ML-r2SCAN gives Mg3Zn4 (space group Fmmm) an interband ε2 (1.5 eV) of 40.7. ML-r2SCAN predicts that monoclinic Pd3RhSb2 (space group C2/m) has a volume of 17.4 Å³/atom.